compound & symmetry & system & method & remark & result \\
\hline
Ba$_3$AlZn$_3$Ge$_4$ & P1 & - & ML-r2SCAN meta-GGA & - & formation enthalpy -0.50 eV/atom \\
trigonal TlNiAtO6 & P312, no. 149 & - & ML-HSE06 hybrid DFT & - & estimated bandgap 0.30 eV \\
GaAs channel with a HfZnO$_3$ dielectric & - & - & ML-r²SCAN with hybrid band edges & a learned potential made the glass; this method failed a lab check & CBM of HfZnO$_3$ relative to GaAs 1.16 eV \\
a-Ga$_{16}$Ge$_{23}$Se$_{32}$Te$_{29}$ & - & - & ML-r²SCAN+rVV10 & a learned potential made the glass & Young modulus 25.9 GPa \\
CoAlB$_4$ (130) & Cmcm & - & an ML model of the study of adsorption in HSE06+D4 (starting from r²SCAN's structures) & - & E$_{ads}$(H) from HSE06+D4 -0.84 eV \\
Zr$_6$Co$_8$Be$_{15}$ & Fm$\bar{3}$m & - & ML-r2SCAN meta-GGA & - & estimated bandgap 0.00 eV \\
interface of β-Al$_{1.25}$In$_{0.5}$Ga$_{0.25}$O$_3$ with β-Al$_{0.25}$In$_{0.25}$Ga$_{1.5}$O$_3$ grown on β-Ga$_2$O$_3$(010) & - & - & an ML model of a dielectric-dependent hybrid+SOC & this method failed a lab check & VBM of β-Al$_{1.25}$In$_{0.5}$Ga$_{0.25}$O$_3$ relative to β-Al$_{0.25}$In$_{0.25}$Ga$_{1.5}$O$_3$ -0.16 eV \\
CsKCuPO$_4$ (001) & P2$_1$2$_1$2$_1$ & from the bulk band edges & ML-r2SCAN meta-GGA & - & VBM depth below vacuum 3.22 eV \\